A fitted model's guesses for known or invented materials (not first-principles results).

monoclinic SOCl₂ (space group No. 4) | ML-r2SCAN+rVV10 (remark: without LO-TO splitting) | maximum zone-center phonon frequency (no LO-TO splitting) 1055 cm^-1
melt-quenched amorphous Si:H (28 at.% H, density 1.439 g/cm³) | ML-r2SCAN+rVV10 (remark: a learned potential made the glass) | tensile modulus 37.5 GPa
cubic IrPo₃S₈ (space group No. 206) | ML-HSEsol (remark: without LO-TO splitting) | maximum zone-center phonon frequency (no LO-TO splitting) 361 cm^-1
Be4AlHC2O (space group P63mc) | ML-DFT-r2SCAN | ion-clamped dielectric constant (r²SCAN) 5.66